Machine-learning estimates, not calculations

compound	method	remark	W_sep [J m-2]
film of Ir (001) on N-terminated tungsten carbide-structured TaN (10−12)	ML-r²SCAN+rVV10	this method has passed no lab check, and failed one on pairs that react	3.18
Nb(110) on W5Si3(101) (W5Si3 structure)	ML-r²SCAN+rVV10	this method has passed no lab check, and failed one on pairs that react	4.44
Pm-3m NdCd(100) on Pnma Ru2Si(100)	ML-r²SCAN+rVV10	-	4.6
Zr (10-11) covered by MoB2 (10-14)	ML-r²SCAN+rVV10	-	4.45
BiI3 (0001) covered by Bi2Te3 (0001)	ML-r²SCAN+rVV10	-	0.24
ZrRu (100) covered by Cu (110)	ML-r²SCAN+rVV10	-	3.56
PtGe2 (101) covered by GdSb (100)	ML-r²SCAN+rVV10	-	1.75
rhombohedral Al2O3 (01-12) covered by K2PdCl4 (001)	ML-r²SCAN+rVV10	-	0.41
P63/mmc Lu(10-10) on P42/n Ag4SiO4(111)	ML-r²SCAN+rVV10	this method failed a lab check: work of separation	4.31
film of NiAl (110) on C49-structured TiSi2 (010)	ML-r²SCAN+rVV10	this method has passed no lab check, and failed one on pairs that react	2.89
Pnma IrGe(101) on P-62m CaAgP(10-10)	ML-r²SCAN+rVV10	this method failed a lab check: work of separation	2.16
R-3 YI3(0001) on P-3m1 MgCl2(0001)	ML-r²SCAN+rVV10	-	0.17
InSb (110) covered by TaTe2 (20-1)	ML-r²SCAN+rVV10	this method failed a lab check: work of separation	0.29
BAs (100) covered by cubic NbN (100)	ML-r²SCAN+rVV10	this method failed a lab check: work of separation	1.91
film of Fe (110) on Ti-terminated Ti3SiC2 (0001)	ML-r²SCAN+rVV10	this method has passed no lab check, and failed one on pairs that react	4.69
I222 Ag2BaSnS4(001) on Fm-3m KBr(110)	ML-r²SCAN+rVV10	-	0.42
TaSi2 (10-10) covered by Ru (0001)	ML-r²SCAN+rVV10	-	4.24
P63/m Sr3GaN3(0001) on Pnma PbCl2(001)	ML-r²SCAN+rVV10	-	1.01
ilmenite-type CaSnO3 (10-14) covered by SrTl (110)	ML-r²SCAN+rVV10	this method failed a lab check: work of separation	1.34
Te2O5 (100) covered by TiB2 (10-11)	ML-r²SCAN+rVV10	this method failed a lab check: work of separation	3.23
Cmcm ScSi(010) on F-43m CuBr(110)	ML-r²SCAN+rVV10	this method failed a lab check: work of separation	1.42
Pm-3m PdCu3(100) on F-43m NbFeSb(100)	ML-r²SCAN+rVV10	this method failed a lab check: work of separation	3.13
MoO3 (100) covered by TbHg (110)	ML-r²SCAN+rVV10	this method failed a lab check: work of separation	3.2
cubic ZrO2 (111) covered by NaScO2 (10-14)	ML-r²SCAN+rVV10	-	1.08
ZrB2 (10-11) covered by Hf3Si2 (110)	ML-r²SCAN+rVV10	-	4.17
GaP (110) covered by NaLuS2 (10-14)	ML-r²SCAN+rVV10	-	0.66
Cmcm ZrSi2(001) on I4/mmm TiAl3(001)	ML-r²SCAN+rVV10	-	3.11
Ba3Nb2O8 (01-12) covered by Y2C3 (110)	ML-r²SCAN+rVV10	this method failed a lab check: work of separation	1.31
Ga2Te5 (100) covered by TaNi2 (110)	ML-r²SCAN+rVV10	this method failed a lab check: work of separation	2.05
Ca (100) covered by Al (111)	ML-r²SCAN+rVV10	-	1.48
Ibam Ti6Ge5(110) on Pm-3m YAg(110)	ML-r²SCAN+rVV10	-	2.54
Pm-3m Sr3BiN(100) on Fm-3m PrN(100)	ML-r²SCAN+rVV10	-	0.92